# Values estimated by a neural network for possibly hypothetical materials

ML-r2SCAN+U run on ordered K₀.₅Li₀.₅FeAs₂O₇ (R3) finished: hole eff. mass (ab plane) = 10.8 m0
ML-r2SCAN+U+rVV10 run on Fr₂MnF₅ (P4/mmm) finished: hole eff. mass (ab plane) = 14.7 m0
ML-r2SCAN+rVV10 run on Li₂ZnBr₄ (I4̄2m) finished: hole eff. mass (ab plane) = 2.32 m0
ML-r2SCAN+rVV10 run on RbLaCdBr₆ (P312) finished: hole eff. mass (ab plane) = 6.9 m0
ML-r²SCAN run on ordered BaMg₀.₅Zn₁.₅F₆ (R3̄m) finished: hole eff. mass (ab plane) = 3.9 m0
ML-r²SCAN run on YSc2PO7 (R3m) finished: hole eff. mass (ab plane) = 2.71 m0
ML-r²SCAN run on CaMgCr₂O₈ (R3̄) finished: hole eff. mass (ab plane) = 3.8 m0
ML-r2SCAN+U+rVV10 run on Cs₃MgAuO₄ (P3̄m1) finished: hole eff. mass (ab plane) = 4.7 m0
ML-r2SCAN+rVV10 run on Pb(PF6)2 (P-4m2) finished: hole eff. mass (ab plane) = 2.91 m0
ML-r2SCAN+rVV10 run on SrPdF₆ (R3̄m) finished: hole eff. mass (ab plane) = 3.4 m0
ML-r²SCAN run on MgPdTeO₆ (P3̄1c) finished: hole eff. mass (ab plane) = 5.4 m0
ML-r²SCAN run on Li₇WO₆ (R3) finished: hole eff. mass (ab plane) = 14.7 m0